Estimates for ideal, clean interfaces

TbZn(100) (Pm-3m) on top of NbGe2(10-10) (P6_222) was studied in ML-r²SCAN+rVV10, where its work per unit area to separate the interface into two free surfaces equals 3.2 J m⁻².
Within ML-r²SCAN+rVV10, Pt5Se4(001) (P2_1/c) on top of ThNi2(10-10) (P6/mmm) is found to have a work per unit area to separate the interface into two free surfaces of 2.6 J m⁻².
Within ML-r²SCAN+rVV10, I4/mmm Bi2O2Se(101) on Immm LiC(101) is found to have a work per unit area to separate the interface into two free surfaces of 0.5 J m⁻².
MgAu(110) (Pm-3m) on top of ScRh3(110) (Pm-3m) was studied in ML-r²SCAN+rVV10, where its work per unit area to separate the interface into two free surfaces equals 3 J m⁻².
Within ML-r²SCAN+rVV10, TaRu(110) (P4/mmm) on top of GeTe(100) (Fm-3m) (remark: this method failed a lab check: work of separation) is found to have a work per unit area to separate the interface into two free surfaces of 2.5 J m⁻².
P63/mmc Pm(0001) on Pnma CuSbS2(001) was studied in ML-r²SCAN+rVV10 (remark: this method failed a lab check: work of separation), where its work per unit area to separate the interface into two free surfaces equals 3.2 J m⁻².
Within ML-r²SCAN+rVV10, P4/mmm TiAl(110) on Pm-3m HfIr3(111) is found to have a work per unit area to separate the interface into two free surfaces of 4.7 J m⁻².
Within ML-r²SCAN+rVV10, V3Si(100) (Pm-3n) on top of IrSi(101) (Pnma) is found to have a work per unit area to separate the interface into two free surfaces of 4.5 J m⁻².
Within ML-r²SCAN+rVV10, the Ti(0001)/MgTiO3(10−14) interface (remark: this method failed a lab check: a work of adhesion's change between two substrates) is found to have a reversible work per unit area to separate the interface into two free surfaces of 2.4 J m⁻².
Within ML-r²SCAN+rVV10, Fm-3m Au(110) on R-3c Ga2O3(01-12) (remark: this method failed a lab check: work of separation) is found to have a work per unit area to separate the interface into two free surfaces of 1.1 J m⁻².
I4/mcm Nb5Si3(100) on Cmcm BaPd(010) was studied in ML-r²SCAN+rVV10, where its work per unit area to separate the interface into two free surfaces equals 1.7 J m⁻².
Within ML-r²SCAN+rVV10, Mo(100) (Im-3m) on top of Bi2Se3(0001) (R-3m) (remark: this method failed a lab check: work of separation) is found to have a work per unit area to separate the interface into two free surfaces of 2.7 J m⁻².
SrNbO3(010) (Pnma) on top of Ni3Sn4(100) (C2/m) was studied in ML-r²SCAN+rVV10, where its work per unit area to separate the interface into two free surfaces equals 2.1 J m⁻².
ZnFe2O4(100) (Fd-3m) on top of SrHfO3(010) (Pnma) was studied in ML-r²SCAN+rVV10, where its work per unit area to separate the interface into two free surfaces equals 2.3 J m⁻².
Ba2SnO4(001) (I4/mmm) on top of BaZnO2(01-12) (P3_121) was studied in ML-r²SCAN+rVV10, where its work per unit area to separate the interface into two free surfaces equals 0.8 J m⁻².
the Os(0001)/V-terminated V3Si(111) interface was studied in ML-r²SCAN+rVV10 (remark: this method has passed no lab check, and failed one on pairs that react), where its reversible work per unit area to separate the interface into two free surfaces equals 5.3 J m⁻².